# Surrogate-model predictions for possibly hypothetical materials

| compound | functional | remark | conduction band lineup (insulator measured from the semiconductor) [eV] |
|---|---|---|---|
| interface between Sr2La2O5 and 4H-SiC | ML-r²SCAN with hybrid band edges | a learned potential made the glass; this method failed a lab check | -0.4 |